crystal, space group, functional, remark, result
Br6LuY(001) surface, "C2, #5", ML-r2SCAN+rVV10, -, ionization energy 7.7 eV
Ag2La3, "I4/mmm, #139", ML-r2SCAN meta-GGA, -, predicted energy gap 0.0 eV
stack of two Nb2Se3 monolayers, -, ML-r2SCAN+rVV10, this method failed a lab check, work of separation 0.37 J/m^2
TaN(10-10) (P-6m2)/Ba2PCl(10-14) interface, -, ML-r2SCAN+rVV10, this method failed a lab check, work of separation 1.0 J/m^2
Nb3O5, "C2/m, #12", ML-r2SCAN+U, -, B_0 181 GPa
Rb2S3 (dirubidium trisulfide), "Cmc21, #36", ML-r2SCAN meta-GGA, -, ε_inf 3.6
NbSb2Si5, "P-4m2, #115", ML-r2SCAN meta-GGA, -, G-modulus 61 GPa
Al0.5Ga0.5As0.0625Sb0.9375/In0.25Ga0.75Sb on In0.75Al0.25As(001), -, ML-HSE06 with spin–orbit coupling, this method failed a lab check, VBO (Al0.5Ga0.5As0.0625Sb0.9375 relative to In0.25Ga0.75Sb) -0.4 eV
"Sc3In contact to Si(100), with interfacial Ir", -, ML-r2SCAN meta-GGA, -, specific interfacial energy -0.9 J/m^2
Sc0.6Mg0.4O1.3/GaN interface, -, ML-r2SCAN with hybrid band edges, a learned potential made the glass; this method failed a lab check, conduction-edge offset (barrier for electrons) 1.6 eV
Zr contact to AlGaSb2(110), -, ML-r2SCAN meta-GGA, -, specific interfacial energy -0.6 J/m^2
amorphous GaSiAsTe (atomic ratio Ga:Si:As:Te = 25:18:15:42), -, ML-r2SCAN+D3, a learned potential made the glass, energy of formation (E_form) -0.1 eV per atom